Surrogate-model predictions

formula; case; theory; result
zinc-blende GaAs; Fe_i defect with substitutional F on the As site as its nearest neighbour; surrogate HSE06; defect-pair binding energy for F_As(0) + Fe_i(0) + e⁻ → F_As–Fe_i(-1) 1.05 eV
germanium; C occupying one Ge site in the first coordination shell of the Te_Ge substitutional defect; ML-estimated HSE06; complex binding energy, C_Ge(0) + Te_Ge(+2) + 2 e⁻ → C_Ge–Te_Ge(0) 0.42 eV
bulk 2H-WS2; first-neighbour pair formed by Zr at a site normally held by W and the Mo_W substitutional defect; ML-HSE06; equilibrium binding energy at the conduction band's bottom -0.15 eV
bixbyite Y2O3; Al on Y's site next to C on O's site; ML-predicted HSE06; binding energy in the neutral charge state 1.39 eV